a-Se₆₃Si₃₇
functional: ML-r²SCAN+D3
remark: a learned potential made the glass
formation energy E_f: -0.38 eV/atom

a-As₁₄Se₈₆
functional: ML-r²SCAN+D3
remark: a learned potential made the glass
formation energy E_f: 0.06 eV/atom